Estimated by a model fitted to DFT

The (Lu_C + La_Si) complex in 4H-SiC was studied in estimated HSE06 hybrid DFT, where its binding energy E_b (isolated defects minus complex) for neutral defects equals 2.54 eV.
The (Mo_Ti + Fe_Ti) complex in anatase TiO₂ (space group No. 141) was studied in ML-estimated HSE06 hybrid DFT (remark: shallow levels aren't counted), where its (0/-) level relative to the valence band maximum equals 3.45 eV.
The (Mg_Ge + K_Ge) complex in rutile GeO₂ (space group No. 136) was studied in ML-predicted HSE06 hybrid DFT, where its binding energy E_b (isolated defects minus complex) for Fermi energy at the conduction band edge equals -1.93 eV.
Interstitial Cr next to interstitial O in monoclinic ZrO2 (space group P21/c) was studied in ML-HSE06 hybrid DFT (remark: shallow levels aren't counted), where its (-/2-) level relative to the valence band maximum equals 4.4 eV.
The (Znᵢ + Niᵢ) complex in zincite (ZnO) was studied in ML-estimated HSE06 hybrid DFT (remark: shallow levels aren't counted), where its (3+/2+) level relative to the valence band maximum equals 1.1 eV.
Within ML-HSE06 hybrid DFT, the (W_Hf + Sr_Hf) complex in Hf1 O2 (space group No. 29) (remark: shallow levels aren't counted) is found to have a (5-/6-) level relative to the valence band maximum of 5.67 eV.
Biᵢ migration in B1 N1 (space group No. 216) (zinc-blende, q = +1) was studied in ML-r2SCAN meta-GGA, where its migration barrier equals 2.67 eV.
Within ML-estimated HSE06 hybrid DFT, the (Re_W + Hf_W) complex in 2H-WS₂ (space group No. 194) is found to have a binding energy E_b (isolated defects minus complex) for Fermi energy at mid-gap of 1.03 eV.
The (Sn_Al + N_O) complex in alpha-Al₂O₃ was studied in surrogate HSE06 hybrid DFT (remark: shallow levels aren't counted), where its (2+/+) level relative to the valence band maximum equals 0.86 eV.
Within ML-HSE06 hybrid DFT, Nbᵢ migration in Ga1 N1 (space group No. 186) (wurtzite, q = +5) is found to have a migration barrier of 1.95 eV.
The (Kᵢ + V_Ga) complex in cubic GaAs was studied in estimated HSE06 hybrid DFT (remark: shallow levels aren't counted), where its (0/-) level's depth below the conduction band minimum equals 1.22 eV.
Within estimated HSE06 hybrid DFT, Gaᵢ migration in O2 Si1 (space group No. 154) (α-quartz, q = -1) is found to have a migration barrier of 0.72 eV.